In place of calculations or measurements, all entries below give a machine-learned model's estimate of what the named method would yield. Some random noise has been added.

The value we adopt for the ML-estimated r2SCAN segregation energy (final minus initial energy as the dopant leaves the semiconductor interior for the best interface site) of In on a host lattice site at an interface site in the Ru2Si/SiGe(110) stack (remark: an idealized interface) is -1.43 eV.
ML-estimated HSE06 | a pair of adjacent defects in α-Al2O3 comprising a single Cr interstitial and S substituting for O | defect binding energy (pair and separate parts all uncharged, positive means bound) | 0.3 eV
For a system consisting of Zr at an interstitial site at the interface that Si(001) forms with amorphous ScTaO4 (remark: an idealized interface; a learned potential made the glass), the ML-estimated r2SCAN best-site segregation energy (interface minus semiconductor interior) is about -1.1 eV.
The short answer is that the ML-estimated r2SCAN work of separation (relaxed separated slabs minus the joined interface, per unit area, with the impurity on its preferred side) for a film of W(110) on B-ended HfB2(0001) (aluminium diboride structure) with C at 10.6 atoms per nm² at the interface (remark: not checked against measurements) is about 2.9 J/m².
Note that the ML-estimated r2SCAN relaxed separation work (lower of the values for leaving the impurity on the film or on the substrate) for Rh(111) on α-silicon nitride-type Si3N4(0001) with 7.7 H atoms per square nanometre trapped beneath the film (remark: not checked against measurements) is about 1.18 J/m2.
[ML-estimated HSE06] The trapping energy (energy released when the neutral cluster binds one more neutral interstitial) for the defect in Si made by adding the S interstitial to a vacancy decorated with three Sn on adjacent substitutional sites is 4.0 eV.
For one Ni atom in an interstitial position held at the vacancy-centred Al2V cluster in Ge, the capture energy (drop in energy on adding one neutral interstitial to the neutral cluster) expected from ML-estimated HSE06 is about 2.7 eV.
Our ML-estimated r2SCAN estimate of the dopant segregation energy (positive if the dopant prefers the semiconductor interior to every interface site) for the Ti interstitial at the Si(001) face beneath a layer of Co (remark: an idealized interface) is -1.2 eV.
For the pair binding energy (neutral charge states, negative if unbound) of one Cl atom in an interstitial position with Pt on the In sublattice as its nearest neighbour in zinc-blende InP, ML-estimated HSE06 yields 0.5 eV.
Within ML-estimated HSE06, the pair stabilization energy (energy saved by combining two neutral defects into a neutral complex) for a substitutional Sn atom as a nearest neighbour of the Ta-on-Si substitution in Si comes to about 0.71 eV.
The table lists the ML-estimated HSE06 pairing energy (isolated neutral defects minus neutral pair, positive if bound) for Si (Fd-3m) containing the Ge_Si substitutional defect and one Nb atom in place of a host Si atom as nearest neighbours as 0.0 eV.
The entry for zinc-blende AlAs containing a single Cl interstitial and an extra Ni atom between lattice sites as nearest neighbours records the ML-estimated HSE06 binding energy (cost of moving the two defects far apart, all species neutral) as 1.0 eV.
